Estimates, from a fitted model

For each compound: ML-estimated bulk modulus [GPa]; ML-estimated formation enthalpy [eV per atom]
FeNbTiC [P63/mmc], 211, -0.53
Co2BaO4 [Pnma], 100, -1.9
Sr2YNi4S8, 72, -1.3
WCuF6, 23.0, -2.3
Cd0.03Zn0.97Cu, 116, -0.11
FeZnO2Br [I4/mmm], 54, -1.5
Mo3Sb3.79Te3.21, 94, -0.22
LaNi2PSn, 114, -0.9
Te4PbO9 [P321], 39.9, -1.1
Rh3SI9Cl4, 16.6, -0.37
K1.5Na0.5MgC2O6, 55, -2.1
RuBi3, 61, 0.01
Ti6Ba6CsO23, 92, -3.1
La2PBr3, 33.8, -2.1
Na3Br, 11.9, -0.8
Mg0.96Fe0.04O, 166, -3.0
CeC, 88, -0.47
Sn24Na4, 40.1, -0.12
CaMgAsF, 59, -2.2
ErH3, 90, -0.62
Ca3AsI3 [I4132], 27.7, -1.7
Ta0.97V0.03C0.99, 345, -0.73
SnAsS, 35.4, -0.34
CsBaO2, 43.4, -2.0